1. Ba2CaAl2As4 (C2/m): ML-r2SCAN+rVV10 θD (from mean phonon frequency) 310 K